Rough figures, taken from calculations and perturbed at random.

For the C_Si-V_O associate in α-quartz silica (P3221, #154) (remark: C_Si–v_O(0) may not be converged; C_Si–v_O(0) has rearranged away from the named sites), approximate HSE06 gives the metastable transition level above valence band (+1/0) as about 3.02 eV.
When the Ge_Zr-Mg_Zr associate in monoclinic zirconia is treated with approximate HSE06, the metastable transition level above valence band (-2/-3) is 4.42 eV.
In the approximate r2SCAN description of the Mg_Zr-Ta_Zr associate in m-zirconia, the metastable transition level above valence band (0/-1) is 0.15 eV.
The approximate r2SCAN number for the metastable transition level above valence band (+2/+1) of the N_O-V_O associate in baddeleyite (zirconia) is about 0.41 eV.
